Wherever a method is named below, the value is a machine-learned estimate of what it would give, not a calculation or measurement. Some random noise has been added.

Modelling interstitial Mn where TaMoN meets Ge(001) (remark: an idealized interface) with surrogate r2SCAN, one finds that the bulk-to-interface segregation energy is -3.3 eV.
For germanium containing Au at an interstitial site attached to the Se2V complex (remark: all defects neutral), the incremental interstitial binding energy expected from surrogate HSE06 is 2.9 eV.
If you need the segregation energy (energy change on moving the dopant from inside the semiconductor to its most stable interface site) for Fe at an interstitial site at the interface between IrSi (MnP type) and Si(110) (remark: an idealized interface), surrogate r2SCAN gives about -1.8 eV.
The value we adopt for the surrogate HSE06 binding energy (neutral pair relative to its separate neutral parts, positive if bound) of an extra Ru atom between lattice sites immediately neighbouring the Mn-on-Ge substitution in rutile GeO2 is 4.1 eV.
Modelling W2C(101) (ζ-Fe2N structure) covered first with F impurities at 8.2e14 cm⁻² and then with Zn(0001) (remark: not checked against measurements) with surrogate r2SCAN, one finds that the work of separation is 0.4 J/m2.
If surrogate r2SCAN is used for the Sn(100)/W5Si3-type Mo5Si3(101) interface after the addition of 8.7 atoms of B per square nanometre (remark: not checked against measurements), the resulting work of adhesion (energy per area to part the interface into relaxed surfaces, leaving the impurity where the energy is lower) is about 1.0 J/m2.
Within the surrogate HSE06 approximation, the defect binding energy (pair and separate parts all uncharged, positive means bound) for Br at a site normally held by Ge in the first coordination shell of an extra B atom between lattice sites in SiGe, ordered as zinc blende (the real alloy is random) takes the value 3.6 eV.
When Zn on the In sublattice adjacent to the Pd_i defect in bixbyite In2O3 is treated with surrogate HSE06, the neutral binding energy (referenced to the two isolated neutral defects, positive if pairing is favoured) is about 3.09 eV.
